* amorphous Al39.4Hf4.9O29.5N26.2: ML-r2SCAN with HSE06's shift (remark: a learned potential made the glass; this method failed a lab check) estimated Tauc gap 4.21 eV
* MgSiN2(010) on Sr3GaN3(10-11): ML-r2SCAN+rVV10 with HSE06 band edges valence offset (film less substrate) -0.94 eV
* amorphous SiO2/HfO2 stack with an oxide layer whose cations are 50% germanium and 50% thallium at a combined areal density of 10.9×10¹⁴ cm⁻²: ML-r2SCAN meta-GGA (remark: a learned potential made the glass; this method failed a lab check; the HfO2 is largely crystalline) threshold shift -0.807 V
* a-SiO2/a-HfO2 heterostructure with a ternary oxide interlayer of 75 cation% Ba and 25 cation% V: ML-r2SCAN meta-GGA (remark: a learned potential made the glass; this method failed a lab check; the HfO2 is largely crystalline) threshold shift -1.138 V
* CsSbF6 [R-3m, No. 166]: ML-r2SCAN meta-GGA formation energy -2.80 eV per atom
* CaSiAs2 [C222, No. 21], temperature: 300: ML-r2SCAN meta-GGA mean lattice thermal conductivity with one isotope of each element at 300 K by the Boltzmann equation in r2SCAN 1.28 W/(m K)
* CdIrO4H2(20-1) surface [C2/m, No. 12]: ML-r2SCAN meta-GGA ionization potential 4.24 eV
* largely disordered IrMg on amorphous ZrO2 with 7 O/nm² between them: ML-r2SCAN meta-GGA (remark: a learned potential made the glass) unrelaxed work of separation 4.17 J/m²